Estimates, from a fitted model

Columns: ML-estimated bandgap [electronvolts]; ML-estimated Debye temperature [K]
K2S2.8Se0.2Te: 2.21 176
NaLi3In3SbSe8: 1.83 207
LaZnO3: 3.47 400
In0.34Ga1.66HgSe4: 1.88 199
Ba2MgTi2O7 [P-421m]: 3.95 415
Bi1.76Al0.24Se3: 0.63 169
K0.8Cs0.2Br: 6.86 152
SrCsAl3H12: 4.98 306
PH9PtC3Br2 [P21/c, monoclinic]: 2.84 184
Rb2CdSi3Se8 [P212121, orthorhombic]: 2.76 172
Sr3FeO4Cl: 2.29 349
BaAl2SnSe6: 2.28 207
Rb2Sn(AsSe3)2: 1.47 160
EuIr2O6: 0.57 343
Ta3OCl7: 1.46 203
YBi(PSe4)2: 1.27 180
Al0.47Ga2.53Fe: 0.35 409
SmRbGeS4: 3.14 213
ZnGaSbSe: 1.28 267
NaEuH3: 1.78 346
Ga0.3In0.7As0.35P0.65: 1.39 305
In0.89Al0.1As0.9P0.11: 0.72 254
FeBr2O2: 1.91 196
La3BVSe7: 1.33 228